Estimates for ideal, clean interfaces

According to ML-estimated r2SCAN+rVV10, bcc W (100) with a Co$_2$Al$_9$ (001) overlayer has an interfacial work of separation of 5.21 J/m2.
According to ML-estimated r2SCAN+rVV10, the interface between Ni (111) and ZrC (110) (rock salt structure) (remark: this method has passed no lab check, and failed one on pairs that react) has an interfacial work of separation of 4.45 J/m2.
According to ML-estimated r2SCAN+rVV10, SrZrN$_2$ (10-14) with a SrSiO$_3$ (10-1) overlayer has an interfacial work of separation of 0.76 J/m2.
According to ML-estimated r2SCAN+rVV10, Cu$_2$CdGeS$_4$ (010) with a LaTe (100) overlayer (remark: this method failed a lab check: work of separation) has an interfacial work of separation of 1.03 J/m2.